Estimated by a model fitted to DFT

Within ML-r2SCAN+rVV10, Fd-3m SrPd2(100) on Fm-3m YPo(100) is found to have a work of interfacial separation of 1.57 J/m^2.